Surrogate-model predictions for known or invented materials (not first-principles results).

When Bi(IO₃)(SeO₃) (space group P2₁/c, no. 14) is calculated with ML-PBE0, the predicted band gap is 5.12 eV.